{"formula": "Ca-Rh-Cu compound CaRh3Cu2", "sg": "P6/mmm, No. 191", "xc": "ML-r2SCAN", "visible transmittance T_vis at a film thickness of 10 nm [%]": 20.9}
{"formula": "Mn2P2S7", "sg": "C2", "xc": "ML-r2SCAN", "E_CB2 − E_CB1 [eV]": 0.26}
{"formula": "C6H13InO3", "sg": "P2/m, No. 10", "xc": "ML-r²SCAN+rVV10 shifted to the HSE06 gap", "refractive index at 589 nm": 1.65}
{"formula": "potassium copper tantalum sulfide (KCu2TaS4)", "sg": "Ama2, No. 40", "case": "H_i", "xc": "ML-DD-RSH-CAM", "remark": "further charges may be stable", "trap depth E_c − E_t (+/0) [eV]": 1.96}